GaAs0.875P0.125/GaAs0.9375Sb0.0625 on In0.25Al0.75As(001)
functional: ML-HSE06 + SOC
remark: this method failed a lab check
band offset VBM(GaAs0.875P0.125) − VBM(GaAs0.9375Sb0.0625): -0.08 eV

55Nb2O5–45Sc2O3 glass (mol%)
functional: ML-r2SCAN with HSE06's shift
remark: a learned potential made the glass; this method failed a lab check
predicted optical gap E_opt from Tauc extrapolation: 4.37 eV

orthorhombic Ag2BaSnS4(010)/cubic CaF2(111) heterojunction, coincidence cell 2
functional: ML-r2SCAN+rVV10 with HSE06 band edges
band offset VBM(Ag2BaSnS4) − VBM(CaF2): 4.75 eV

Ga(010) bonded to NaTaO3(120) (orthorhombic perovskite type)
functional: ML-r2SCAN+rVV10 with HSE06 band edges
n-SBH: 0.00 eV